Rough figures, taken from calculations and perturbed at random

{"compound": "monoclinic HfO2", "space_group": "P21/c", "system": "interstitial N next to interstitial N", "method": "approximate HSE06", "remark": "N_i can rearrange into a lower defect", "binding energy for N_i^{+1} + N_i^{+1} -> (N_i–N_i)^{+2} (> 0 is attractive) [eV]": 1.59}
{"compound": "diamond cubic Si", "space_group": "Fd-3m", "system": "Ge_Si–In_Si pair", "method": "approximate HSE06", "remark": "Ge_Si–In_Si(+1) may not be converged; Ge_Si–In_Si(0) may not be converged; at or just beyond a band edge in HSE06", "(+1/0) charge transition level above the VBM [eV]": -0.34}
{"compound": "alpha-Al2O3", "space_group": "R-3c", "system": "Ga_Al–Si_Al pair", "method": "approximate HSE06", "(+1/-1) charge transition level below the CBM [eV]": 1.15}
{"compound": "4H-CSi", "system": "C_Si–S_C pair", "method": "approximate HSE06", "remark": "C_Si–S_C can rearrange into a lower defect", "binding energy for neutral pair from neutral constituents (> 0 is attractive) [eV]": 2.28}